A fitted model's guesses for possibly hypothetical materials (not simulated directly):

Within ML-r2SCAN+U, Nb4V2Cr9In9O48 (space group P1) is found to have a bulk modulus K of 171 GPa.
Al8Ga3Ni2Ir4Pd (space group I4_1/amd) was studied in ML-r2SCAN, where its bulk modulus K equals 176 GPa.
LiGa2O4 (space group Fd-3m) was studied in ML-r2SCAN, where its bulk modulus K equals 139 GPa.
Within ML-r2SCAN+rVV10, Y2Zr5N8 (space group C2/m) is found to have a bulk modulus K of 212 GPa.